{"compound": "amorphous Hf0.9Sr0.1O1.63N0.18 on Ga2AsP", "method": "ML-r2SCAN with hybrid band edges", "remark": "a learned potential made the glass; this method failed a lab check", "conduction-band offset ΔEc (Hf0.9Sr0.1O1.63N0.18 relative to Ga2AsP) [eV]": 1.5}
{"compound": "monoclinic Ca3V2O8", "space_group": "No. 12", "method": "ML-r²SCAN", "conduction-band effective mass [m0]": 3}
{"compound": "Mg18Cd4P3Se18", "space_group": "Cmm2", "system": "(201) surface", "method": "ML-r2SCAN+rVV10", "IP [eV]": 5.1}
{"compound": "orthorhombic Ra2CdIn2Te3S5(3 2 0) surface", "space_group": "No. 33", "method": "ML-r2SCAN+rVV10", "surface energy per unit area [J/m²]": 0.5}